Values estimated by a neural network for real and hypothetical materials (not simulated directly).

1. cobalt aluminide/SiGe(001) Schottky junction: ML-r²SCAN interface energy 1.2 J/m²
2. VAu2/AlGaN2(10-10) Schottky junction: ML-r²SCAN interface energy 1.3 J/m²
3. Au3In/beryllium telluride (001) Schottky junction: ML-r²SCAN interface energy 0.4 J/m²
4. TiGa3/InAlAs2(001) Schottky junction: ML-r²SCAN interface energy 0.9 J/m²
5. Ti2Ga/germanium(110) Schottky junction: ML-r²SCAN interface energy 0.4 J/m²
6. V3B2/cadmium sulfide (0001) Schottky junction: ML-r²SCAN interface energy 0.8 J/m²
7. YCu2/silicon(111) Schottky junction, with interfacial C: ML-r²SCAN interface energy 0.0 J/m²
8. PtIn2 on CdZnTe2(001): ML-r²SCAN interface energy 0.7 J/m²
9. VSn2/AlGaN2(0001) Schottky junction: ML-r²SCAN interface energy 1.3 J/m²
10. PtZn/β-Ga2O3(001) Schottky junction: ML-r²SCAN interface energy 1.5 J/m²
11. Hf3Ge2 on CdS(000-1): ML-r²SCAN interface energy -0.5 J/m²
12. PtSn2 on c-BN(110): ML-r²SCAN interface energy 3.6 J/m²
13. BaGe on SiGe(001): ML-r²SCAN interface energy 0.3 J/m²
14. SrVO3/gallium nitride (10-10) Schottky junction: ML-r²SCAN interface energy 0.7 J/m²
15. lanthanum monogermanide/Ga2AsP(001) Schottky junction: ML-r²SCAN interface energy -0.5 J/m²
16. TaIr on c-BN(110): ML-r²SCAN interface energy 3.9 J/m²
17. TaIr on ZnS(110): ML-r²SCAN interface energy 1.3 J/m²
18. zirconium monogermanide/AlGaN2(0001) Schottky junction: ML-r²SCAN interface energy 1.0 J/m²
19. Cr3Si on c-BN(001): ML-r²SCAN interface energy 4.4 J/m²
20. HfZn2/cadmium selenide (000-1) Schottky junction: ML-r²SCAN interface energy -0.1 J/m²
21. WIr3/germanium(001) Schottky junction: ML-r²SCAN interface energy 1.1 J/m²
22. calcium/AlGaN2(000-1) Schottky junction: ML-r²SCAN interface energy -0.1 J/m²
23. ZrNi2Ga/silicon(110) Schottky junction, with interfacial H: ML-r²SCAN interface energy 0.1 J/m²
24. yttrium monosilicide/diamond(110) Schottky junction: ML-r²SCAN interface energy 3.7 J/m²